Estimates from a network trained on simulations (not first-principles results)

- monolayer MoSe2 on Ir(100): ML-r2SCAN+rVV10 with HSE06 band edges (remark: this method failed a lab check) electron barrier 0.93 eV
- monolayer WSSe (Se side down) on Ag(100): ML-r2SCAN+rVV10 with HSE06 band edges (remark: this method failed a lab check) electron barrier 0.76 eV